Estimated by a model fitted to DFT

The -1 state of N on the O site paired with a O vacancy in HfO2 (polar orthorhombic) was studied in ML-predicted HSE06, where its migration barrier equals 2.71 eV. Within surrogate HSE06, the Zn_Mg substitutional defect in the first coordination shell of an interstitial Na atom in rock-salt MgO (remark: shallow levels aren't counted) is found to have a transition level above valence band (+2/+1) of 0.52 eV.